In place of calculations or measurements, all entries below give a machine-learned model's estimate of what the named method would yield. Some random noise has been added.

Checked the surrogate HSE06 pairwise binding energy for the nearest-neighbour pair of Al at an interstitial site and substitutional Bi on the As site in GaAs (F-43m) (remark: all defects neutral) and got about 0.3 eV.
The short answer is that the surrogate HSE06 neutral-pair binding energy for Zn substituting for Zr as a nearest neighbour of substitutional Re on the Zr site in ZrSiO4 (I41/amd) is 2.6 eV.
According to surrogate HSE06, the stepwise interstitial binding energy for the complex formed when interstitial Li joins the S4V cluster in Ge (Fd-3m) (remark: all defects neutral) equals 1.6 eV.
In the case of one O atom in an interstitial position where Cr (bcc) meets SiGe(001) (remark: an idealized interface), the solute segregation energy (energy with the dopant at its preferred interface site less that with it in the semiconductor) from surrogate r2SCAN is -0.5 eV.
Within surrogate HSE06, the trapping energy (energy released when the neutral cluster binds one more neutral interstitial) for the complex formed when an interstitial vanadium atom joins a vacancy whose nearest neighbours include one Te in silicon comes to about 3.2 eV.
Evaluating the pair stabilization energy (energy saved by combining two neutral defects into a neutral complex) for the Cu_i defect with Mn at a site normally held by Ge as its nearest neighbour in Ge with surrogate HSE06 gives 1.79 eV.
With the surrogate r2SCAN functional, the interface segregation energy (referenced to the dopant inside the semiconductor, negative if the best interface site attracts it) for the HfMo2 (relaxed from COD 1522747)/SiGe(001) heterointerface hosting the Ta_i defect (remark: an idealized interface) works out to -3.5 eV.
